ML-r²SCAN+rVV10 with HSE06 band edges gives the ZrSiTe/single-layer WS2 contact (remark: this method failed a lab check) an n-SBH of 1.14 eV. ML-r²SCAN+rVV10 with HSE06 band edges predicts that the Os(10-10)/single-layer InSe contact (remark: this method failed a lab check) has an n-SBH of 1.02 eV. ML-r²SCAN+rVV10 with HSE06 band edges gives monolayer MoTe2 on Rh(111) (remark: this method failed a lab check) an n-SBH of 0.81 eV. ML-r²SCAN+rVV10 with HSE06 band edges gives monolayer MoSe2 on Ir(100) (remark: this method failed a lab check) an n-SBH of 0.93 eV. ML-r²SCAN+rVV10 with HSE06 band edges predicts that monolayer HfSe2 on Y(0001) (remark: this method failed a lab check) has an n-SBH of 0.17 eV. ML-r²SCAN+rVV10 with HSE06 band edges predicts that monolayer GaTe on Ga(010) (remark: this method failed a lab check) has an n-SBH of 0.66 eV. ML-r²SCAN+rVV10 with HSE06 band edges predicts that monolayer ZrS2 on HfSiS (remark: this method failed a lab check) has an n-SBH of 0.26 eV. ML-r²SCAN+rVV10 with HSE06 band edges gives monolayer SnS2 on Tl(0001) (remark: this method failed a lab check) an n-SBH of 0.15 eV.